Estimates, from a fitted model

compound | ML-estimated shear modulus [GPa]
Imm2 H₂S₅SiZn₂: 18.5
Y₀.₉₈Sr₀.₀₂InO₃: 63
CaGe₃Sr: 28.5
Al₂CaO₇Sm₂: 109
Ba0.42Ni4Sb9.85Sn2.15: 41.9
Cr₁.₈₁Ga₀.₁₉O₃: 110
Ba0.42Ni4Sb8.64Sn3.36: 43.1
Ti₃Si₀.₁₈Ge₀.₈₂C₂: 133
F: 3.52
Zr2Sc12GeAs9S4: 59
C₄Hf₆IrSi: 130
Fe₂.₉₂₅Ca₀.₀₈₁Mg₀.₀₆₉Sc₀.₅₇Al₁.₃₃Si₃O₁₂: 83
Ia-3d Al₂O₁₂Si₃Zn₃: 90
Ba0.92Ni4Sb6.51Sn5.49: 45.6
Ca₂LuO₆Ti: 90
AlF₆In: 38.2
LiCa2ReN4: 43.5
YFe₀.₀₆Mn₀.₉₄O₃: 70
Cs0.9Rb0.1: 0.81
BaF₆Hg₂: 17.3
Eu₃La₁₃O₂₄: 51
LuNb₃O₁₄P₂: 53
Hf₀.₉₇Zr₀.₀₃C₀.₉₆₇: 192
KCo₀.₂₂Mn₁.₇₈O₄: 37.3